According to ML-r²SCAN+U, CrO5PZn (space group No. 15) has a conduction-band effective mass of 2.23 m₀.
At the ML-RPBE level, the (001) surface of Au3SiSb (space group P4/nmm) shows a ΔE_O (RPBE) of 1.32 eV.
At the ML-PBEsol with spin–orbit coupling level, SiTi2W (space group No. 2) shows a room-temperature resistivity of 69 μΩ cm.
At the ML-r²SCAN+rVV10 with HSE06 band edges level, monolayer antimonene on Cu(111) (remark: this method failed a lab check) shows an electron injection barrier of 0.69 eV.
At the ML-r²SCAN with HSE06 band edges level, a Ba vacancy defect in Ba2CaH6 (space group No. 62) (defect formation energy minimized over growth conditions) (remark: further charges may be stable) shows a formation energy with the Fermi level at midgap of 3.14 eV.
At the ML-r²SCAN with HSE06 band edges level, a S-for-Te substitution in GeRhTe (space group No. 61) (defect formation energy minimized over growth conditions) (remark: further charges may be stable) shows a formation energy with the Fermi level at midgap of 0.41 eV.
According to ML-HSE06 with spin–orbit coupling, the AlAs1−xSbx (x = 0.6875)/MgS heterojunction (substrate: GaSb(001)) (remark: this method failed a lab check) has a valence band offset of AlAs0.3125Sb0.6875 with respect to MgS of 2.30 eV.
According to ML-r²SCAN+rVV10, 79SiO2-19ZrO2-2ZnO glass (mol%) (remark: a learned potential made the glass) has a mass per unit volume of 2.75 g cm⁻³.
According to ML-r²SCAN with hybrid band edges, the a-Ho2O3/Si insulator-semiconductor interface (remark: a learned potential made the glass; this method failed a lab check; 4f levels left out) has a conduction band offset (Ho2O3 relative to Si) of 1.48 eV.
According to ML-r²SCAN+rVV10, a (3 1 0) slab of AlBaS4Sc (space group No. 125) has a surface energy of 0.57 J/m2.
According to ML-r²SCAN+rVV10 with HSE06 band edges, monolayer MoS2 on VN(100) (remark: this method failed a lab check) has an electron injection barrier of 0.22 eV.
According to ML-DFT-r2SCAN, HfO24Y15 (space group No. 5) has a predicted band gap of 0.06 eV.